Estimates, from a fitted model

# ML-estimated band gap [electron volts]
CsLa(SeO3)2: 5.01
CuNiC4O4: 2.40
FeAl2S4 [Fd-3m]: 1.96
RbTlCl4: 3.39
Li2Ga8O13: 4.96
CdMnSe2: 2.44
Fe1.23V0.77O3: 0.90
Ca2Te3O8: 4.00
Br1.77CH5I1.23N2Sn: 1.99
BaSc1.94In0.06O4 [C2/c]: 5.12
SnSe0.37S1.63: 1.93
SrBiO5N0.5P0.5: 3.32
Ga1.8Cu0.23S2.77: 2.57
YCuTeO [P4/nmm]: 2.18
Rb2PtBr0.13Cl5.87: 2.13
InCrS3: 1.19